ML-r2SCAN+U gives a neutral O vacancy in SnV$_2$O$_6$ [C2/m, no. 12] (O-rich regime) a formation energy of 3.51 eV. ML-r2SCAN meta-GGA gives a neutral O vacancy in pyrochlore gadolinium stannate (O-rich regime) a formation energy of 4.62 eV.